Surrogate-model predictions for real and hypothetical materials (not calculations):

With ML-r²SCAN, we obtain for Nb7Ni3O20 [Cmmm, #65] a spin polarisation at Fermi level of -84 %.
Calculations on TaH6C2O2I3 [P-1, #2] with ML-r2SCAN+rVV10 yield a distance to the next conduction band of 0.0 eV.
With ML-HSE, we obtain for caesium monofluorophosphate [P21/m, #11] a refractive index of 1.53.
Calculations on Cd2AcErO5 [C2, #5] with ML-r2SCAN, of the electrons alone, at long wavelengths yield a refractive index of 2.1.
With ML-r²SCAN, we obtain for SnSbO3 [P63mc, #186] a cohesive energy with spin-orbit coupling of 4.1 eV/atom.
With ML-r²SCAN, we obtain for Au5Ir6Sn4Zn3Y2 [P-6m2, #187] a lowest plasmon of 14 eV.
With ML-r²SCAN, we obtain for SrNa4As2 [R-3m, #166] a volume of 26 Å³ per atom.
With ML-r²SCAN, we obtain for Zn3VAl3NbZr2 [Pmmm, #47] an elastic constant (C11) of 199 GPa.